In0.0625Al0.9375P0.9375Sb0.0625/AlAs0.375P0.625 on In0.375Al0.625As(110) by ML-HSE06+SOC (remark: this method failed a lab check) → electron barrier from the first layer into the second 0.06 eV
N8Si6Sr (Imm2), substitutional Se on the N site, in the growth limit that most favours this defect by ML-r²SCAN with HSE06 band edges (remark: further charges may be stable) → formation energy with Fermi level in mid gap 2.75 eV